A fitted model's guesses for materials that may not exist (not first-principles results).

With ML-r2SCAN, we obtain for tetragonal ordered Mg₀.₅Zn₀.₅SiAs₂ [I4̄, No. 82] (remark: without LO-TO splitting) a highest zone-center phonon of 398 cm-1.

Calculations on triclinic SbHCl₆ [P1̄, No. 2] with ML-r2SCAN+rVV10 (remark: without LO-TO splitting) yield a highest zone-center phonon of 1488 cm-1.

Calculations on rhombohedral ordered Sr₀.₅Ca₀.₅HfO₃ [R3̄, No. 148] with ML-r2SCAN (remark: without LO-TO splitting) yield a highest zone-center phonon of 700 cm-1.

With ML-r2SCAN, we obtain for monoclinic vanadium dioxyfluoride [Cc, No. 9] (remark: without LO-TO splitting) a highest zone-center phonon of 1043 cm-1.